Estimated by a model fitted to DFT

At the estimated HSE06 level, a complex of one Na atom in an interstitial position and the O vacancy at nearest-neighbour separation in theta-Al2O3 (C2/m) (remark: shallow levels aren't counted) shows a thermodynamic charge transition level (+3/+1) from the valence band of 2.65 eV.